HfS8Ti3 (R-3m, No. 166) by ML-r2SCAN+rVV10 → hole mass 0.5 m_e